According to ML-r2SCAN, tetragonal Na2HgS2 [No. 139] has an estimated band gap E_g of 2.14 eV.
According to ML-r2SCAN, Mn5Zn3Sn3Ge6Au7 [Immm] has an E_f of -0.09 eV per atom.
At the ML-HSE06 level, tetragonal Ba3Hf3TiAsO12 [No. 123] shows an estimated band gap E_g of 0.52 eV.
At the ML-HSE06 on a learned potential's paths level, calcium diffusing interstitially in monoclinic Ca3Ti2Al4Sn2O17 [No. 5] (ion charge: 2, path: the easiest) shows an E_mig of 0.87 eV.